# Predictions of a model fitted to DFT

[ML-r2SCAN] Ta₃Ga/hafnium oxide interface (remark: a learned potential made the glass): work of separation with slabs frozen at the interface geometry = 2.15 J m⁻²
[ML-r2SCAN with HSE06 band edges] Ca₃Au/InAlAs₂(001) interface (remark: this method failed a lab check): Schottky barrier to the conduction band = 0.08 eV